According to ML-r²SCAN, CeThSi2S4O4 in Ia-3d has a bulk modulus of 105 GPa. At the ML-r2SCAN+rVV10 level, Cs2CeCu2Se4 in C2/m shows a bulk modulus of 36 GPa. At the ML-r²SCAN level, Zr3Sn2PdPt2 in P-1 shows a bulk modulus of 145 GPa. According to ML-r²SCAN, Co4Zn3Ge in Im-3m has a bulk modulus of 161 GPa. At the ML-r²SCAN level, Ga2ZrN3 in Immm shows a bulk modulus of 205 GPa. At the ML-r²SCAN level, Mg3NiH5 in Pmmm shows a bulk modulus of 64 GPa. According to ML-r²SCAN, Sr5ZrV3O15 in P2/m has a bulk modulus of 87 GPa. At the ML-r2SCAN+rVV10 level, BaZr4Te8 in P-4m2 shows a bulk modulus of 33 GPa.